Neural-network predictions for possibly hypothetical materials

According to ML-r2SCAN+rVV10, glassy lanthanum aluminum germanium oxide (La₀.₇₈Al₀.₁₇Ge₀.₀₅O₁.₅₂₅) (remark: a learned potential made the glass) has a formation energy E_f of -3.55 eV atom⁻¹.
At the ML-r2SCAN level, amorphous Fe79W18Si3 (remark: a learned potential made the glass) shows a formation energy E_f of 0.23 eV atom⁻¹.
At the ML-r2SCAN+rVV10 level, glassy aluminum tin indium tungsten oxide (Sn/(Al+Sn+In+W) = 0.26, In/(Al+Sn+In+W) = 0.17, W/(Al+Sn+In+W) = 0.13) (remark: a learned potential made the glass) shows a formation energy E_f of -2.40 eV atom⁻¹.
At the ML-r2SCAN level, a-Mo-B (27 at.% B, balance Mo) (remark: a learned potential made the glass) shows a formation energy E_f of 0.04 eV atom⁻¹.
At the ML-r2SCAN+rVV10 level, glassy PTeScON (15.1 at.% P, 11.1 at.% Te, 7.4 at.% Sc, 57.9 at.% O and 8.6 at.% N) (remark: a learned potential made the glass) shows a formation energy E_f of -2.15 eV atom⁻¹.
According to ML-r2SCAN+rVV10, amorphous Sn45In24Ga22Hf9 oxide (remark: a learned potential made the glass) has a formation energy E_f of -2.00 eV atom⁻¹.
According to ML-r2SCAN+rVV10, amorphous Ta48Fe28Hf17Al7 oxide (remark: a learned potential made the glass) has a formation energy E_f of -2.98 eV atom⁻¹.
At the ML-r2SCAN+rVV10 level, glassy silicon boron lanthanum oxide (B/(Si+B+La) = 0.22, La/(Si+B+La) = 0.12) (remark: a learned potential made the glass) shows a formation energy E_f of -2.98 eV atom⁻¹.
At the ML-r2SCAN+rVV10 level, glassy tin indium magnesium tungsten oxide (In/(Sn+In+Mg+W) = 0.2, Mg/(Sn+In+Mg+W) = 0.16, W/(Sn+In+Mg+W) = 0.04) (remark: a learned potential made the glass) shows a formation energy E_f of -1.93 eV atom⁻¹.
At the ML-r2SCAN level, a-Nb-P (29 at.% P, balance Nb) (remark: a learned potential made the glass) shows a formation energy E_f of -0.56 eV atom⁻¹.
At the ML-r2SCAN+rVV10 level, glassy silicon niobium oxide (Si₀.₉Nb₀.₁O₂.₀₅) (remark: a learned potential made the glass) shows a formation energy E_f of -2.96 eV atom⁻¹.
At the ML-r2SCAN+rVV10 level, glassy zirconium magnesium titanium oxide (Mg/(Zr+Mg+Ti) = 0.31, Ti/(Zr+Mg+Ti) = 0.29) (remark: a learned potential made the glass) shows a formation energy E_f of -3.39 eV atom⁻¹.
According to ML-r2SCAN+rVV10, amorphous S56B35Ge9 oxide (remark: a learned potential made the glass) has a formation energy E_f of -1.97 eV atom⁻¹.
According to ML-r2SCAN+rVV10, glassy silicon sodium phosphorus aluminum oxide (Na/(Si+Na+P+Al) = 0.12, P/(Si+Na+P+Al) = 0.1, Al/(Si+Na+P+Al) = 0.09) (remark: a learned potential made the glass) has a formation energy E_f of -2.88 eV atom⁻¹.
At the ML-r2SCAN level, a-Ti-Mo-Pd (31 at.% Mo and 15 at.% Pd, balance Ti) (remark: a learned potential made the glass) shows a formation energy E_f of -0.04 eV atom⁻¹.
At the ML-r2SCAN+rVV10 level, glassy Y-Ge (41 at.% Ge, balance Y, 2.172 g/cm3) (remark: a learned potential made the glass) shows a formation energy E_f of -0.70 eV atom⁻¹.